Estimated by a model fitted to DFT

| crystal | theory | remark | W_sep [J m⁻²] |
|---|---|---|---|
| I4/mcm CuAl2(211) on Fm-3m TbTe(100) | estimated r2SCAN+rVV10 | - | 1.17 |
| MAX-phase Zr2InN(0001) on an α-BiTaO4(010) substrate | estimated r2SCAN+rVV10 | this method failed a lab check: work of separation | 2.48 |
| fcc Pd(111) on a cubic InSb(100) substrate | estimated r2SCAN+rVV10 | this method failed a lab check: work of separation | 2.45 |
| Pm-3m PrHg(110) on Pnma TiB(001) | estimated r2SCAN+rVV10 | - | 2.53 |
| tetragonal TaP(103) on a bcc V(100) substrate | estimated r2SCAN+rVV10 | - | 4.18 |
| monoclinic ZnV2O6(001) on a palmierite-type Sr3V2O8(0001) substrate | estimated r2SCAN+rVV10 | - | 0.76 |
| cubic TbHg(100) on a hexagonal Ho(10-10) substrate | estimated r2SCAN+rVV10 | - | 2.53 |
| I4/mmm TaNi2(112) on Fm-3m Al(100) | estimated r2SCAN+rVV10 | - | 4.12 |
| D022 NbGa3(101) on a hexagonal Nb5N6(10-12) substrate | estimated r2SCAN+rVV10 | - | 2.7 |
| orthorhombic YSi(111) on an orthorhombic PtGe(011) substrate | estimated r2SCAN+rVV10 | - | 2.05 |
| monoclinic MoO2(10-1) on a B2 HoRh(110) substrate | estimated r2SCAN+rVV10 | - | 2.78 |
| hexagonal Ti2GaC(0001) on a tetragonal CuAlS2(103) substrate | estimated r2SCAN+rVV10 | this method failed a lab check: work of separation | 3.08 |